Output of a DFT surrogate for materials that may not exist (not calculations):

At the ML-r²SCAN level, YCuSi2 in Cmcm shows a shear modulus of elasticity of 58 GPa.
At the ML-r²SCAN level, CuTiTe2 in P21/m shows a shear modulus of elasticity of 31.7 GPa.
According to ML-r²SCAN, La2ScSn in P4/mmm has a shear modulus of elasticity of 28.5 GPa.
According to ML-r²SCAN, Ti3Ga3C5 in P63/mmc has a shear modulus of elasticity of 144 GPa.
According to ML-r²SCAN, Zr3Al48Si3B10 in I-42m has a shear modulus of elasticity of 66 GPa.
At the ML-r²SCAN level, Sr8RhPdAu2 in P2/m shows a shear modulus of elasticity of 11.6 GPa.
According to ML-r²SCAN, CaMg8Cu4 in I4/mmm has a shear modulus of elasticity of 26.9 GPa.
At the ML-r²SCAN level, CaAuAs2 in Pnma shows a shear modulus of elasticity of 22.1 GPa.
At the ML-r²SCAN level, Zr5Mn4Pd in P4/mmm shows a shear modulus of elasticity of 38.8 GPa.
At the ML-r²SCAN level, AcGa2 in Imma shows a shear modulus of elasticity of 39.9 GPa.
At the ML-r2SCAN+U level, Ca3Ge2Si3O12 in P-1 shows a shear modulus of elasticity of 61 GPa.
According to ML-r²SCAN, TiCrRhSn in Cm has a shear modulus of elasticity of 61 GPa.